Surrogate-model predictions for possibly hypothetical materials.

Calculations on a selenium substitutional on phosphorus in manganese tetraphosphide (P-1) (at the chemical potential limit most favorable to the defect) with ML-r²SCAN with HSE06 band edges (remark: further charges may be stable) yield a defect formation energy at mid-gap of 1.2 eV.